Rough figures, taken from calculations and perturbed at random.

The unrelaxed work of separation that approximate DFT-r2SCAN assigns to the crystalline Hf3WN4–ZrO2 interface (remark: a learned potential made the glass) is 1.4 J/m².
We report the approximate DFT-r2SCAN unrelaxed work of separation for CdSb on amorphous SiO2 (remark: a learned potential made the glass) as 0.07 J/m².
Next is the Re3W–Al2O3 interface (remark: a learned potential made the glass), where approximate DFT-r2SCAN puts the unrelaxed work of separation at about 2.58 J/m².
What does approximate DFT-r2SCAN give for the unrelaxed work of separation of the Ba3Ta–SiO2 interface (remark: a learned potential made the glass)? 2.73 J/m².
Note that the approximate DFT-r2SCAN unrelaxed work of separation for the crystalline Hf3AlC4–Al2O3 interface, with 4.5 O/nm² at the interface (remark: a learned potential made the glass) is about 2.8 J/m².
Using approximate DFT-r2SCAN, we find that the unrelaxed work of separation for the Ir3Co–HfO2 interface (remark: a learned potential made the glass) is about 1.57 J/m².
